## trigonal NaBiGeTe3 (P3m1)
ML-r²SCAN+rVV10 results
cohesive energy: 2.95 eV/atom